Output of a DFT surrogate for possibly hypothetical materials (not calculations):

| Formula | Space group | Theory | Result |
|---|---|---|---|
| Ni5Sn | C2/m | ML-r²SCAN | interband ε_2 at 1 eV 44 |
| Ni₄OF₆ | P4₂/nmc, No. 137 | ML-r²SCAN | max. phononic bandgap width 13 cm^-1 |